{"compound": "In4BaSe7", "space_group": "Pmn2_1, orthorhombic", "method": "ML-r2SCAN+rVV10", "mean linear thermal expansion at 300 K [ppm/K]": 12.1}
{"compound": "TiMnSrO5", "space_group": "C2/c, monoclinic", "system": "neutral V_O center, O-rich", "method": "ML-r2SCAN", "formation energy [eV]": 2.35}
{"compound": "yttrium indium oxide glass (In/(Y+In) = 0.47)", "method": "ML-r2SCAN", "remark": "a learned potential made the glass", "static dielectric constant": 17.4}
{"compound": "DySr5Bi4", "space_group": "P-3m1", "method": "ML-r2SCAN", "bulk modulus [GPa]": 31.0}
{"compound": "Co6MnAs4", "space_group": "P-6m2, hexagonal", "method": "ML-r2SCAN", "formation energy [eV/atom]": -0.13}
{"compound": "film of TaGe2 on Ge (100)", "method": "ML-r2SCAN", "interface energy [J/m²]": 1.26}
{"compound": "Ti6MnIn2", "space_group": "P-62m", "system": "neutral In vacancy, In-rich", "method": "ML-r2SCAN", "formation energy [eV]": 2.87}
{"compound": "Li5La3ZnAg15Pb3", "space_group": "I4mm", "method": "ML-r2SCAN", "predicted band gap [eV]": 0.00}
{"compound": "Ag2GeI6O18", "space_group": "R-3, rhombohedral", "system": "evaluated at temperature T = 300 K", "method": "ML-r2SCAN", "isotopically pure lattice thermal conductivity [W/(m K)]": 1.17}
{"compound": "potassium perrhenate", "space_group": "Pnma, orthorhombic", "method": "ML-r2SCAN", "shear modulus [GPa]": 9.1}
{"compound": "Sb–Se–S glass (27 at.% Sb, 48 at.% Se and 25 at.% S)", "method": "ML-r2SCAN with HSE06's shift", "remark": "a learned potential made the glass; this method failed a lab check", "predicted Tauc gap [eV]": 1.37}
{"compound": "Ca2La4MnGe3S6O9", "space_group": "P1", "method": "ML-HSE06", "predicted band gap [eV]": 3.68}
{"compound": "Ta2CuSrO7", "space_group": "P2_1/c, monoclinic", "system": "interchange of one Cu atom and one Sr atom, charge: 0", "method": "ML-r2SCAN", "energy to exchange two nearby atoms [eV]": 2.60}
{"compound": "CrFeRuSi", "space_group": "F-43m", "system": "at 300 K", "method": "ML-r2SCAN", "isotopically pure lattice thermal conductivity [W/(m K)]": 30.5}
{"compound": "Mg (0001) bonded to NbN (001)", "method": "ML-r2SCAN+rVV10", "remark": "this method failed a lab check", "work of separation [J/m²]": 1.33}
{"compound": "Ga10Zr3Si3O27", "space_group": "P3, trigonal", "method": "ML-HSE06", "electronic permittivity": 3.54}
{"compound": "CsBaAu3", "space_group": "Pmma", "system": "(100) surface", "method": "ML-r2SCAN", "surface energy [J/m2]": 0.35}
{"compound": "amorphous Fe79Nb6B9Si6", "method": "ML-r2SCAN", "remark": "a learned potential made the glass", "formation energy [eV/atom]": 0.04}
{"compound": "InMg2N", "space_group": "P2_1/c, monoclinic", "system": "neutral V_N center, N-rich", "method": "ML-r2SCAN", "formation energy [eV]": 2.07}
{"compound": "Cu9Sn2AsRh12", "space_group": "Imm2", "method": "ML-r2SCAN", "formation energy [eV/atom]": -0.13}
{"compound": "In0.125Al0.4375Ga0.4375Sb/In0.1875Ga0.8125Sb on GaP(001)", "method": "ML-HSE06 + SOC", "remark": "this method failed a lab check", "hole barrier from the first layer into the second [eV]": -0.19}
{"compound": "Al4Li3NaC4", "space_group": "P-3m1, trigonal", "system": "H_i center", "method": "an ML model of the study of a defect (r2SCAN, against HSE06's band edges)", "remark": "further charges may be stable", "defect's formation energy in mid-gap, under the growth that favours it [eV]": 1.16}
{"compound": "Mg5Y", "space_group": "F-43m, cubic", "method": "ML-r2SCAN", "predicted band gap [eV]": 0.00}
{"compound": "BaZn3Cu9Sb4Rh6", "space_group": "P-6m2, hexagonal", "method": "ML-r2SCAN", "predicted band gap [eV]": 0.00}